Machine-learning estimates, not calculations

[ML-HSE06] monoclinic HfO2, nearest-neighbor pair of substitutional N on the O sublattice and a N_O substitution (remark: shallow levels aren't counted): transition level above valence band (+3/+2) = 2.03 eV